ML-r2SCAN+rVV10 with HSE06 band edges gives Cmcm TaB(010) on I-42m Zr3GeO8(001) (remark: this method failed a lab check) an n-SBH of 1.4 eV.
ML-r2SCAN with hybrid band edges predicts that WSe2 monolayer with a Zr0.6La0.4O1.8 overlayer (remark: a learned potential made the glass; this method failed a lab check) has a conduction band offset of Zr0.6La0.4O1.8 with respect to WSe2 of 2.3 eV.
ML-r2SCAN meta-GGA predicts that Lu3Tl3Te4Se2 (01-1) [No. 2] has a γ_surf of 0.3 J m-2.
ML-r2SCAN on a learned potential's paths predicts that Ca vacancy (V_Ca) diffusion in apatite calcium fluoride phosphate (ion charge: 2, path: the easiest) has a diffusion barrier of 1.5 eV.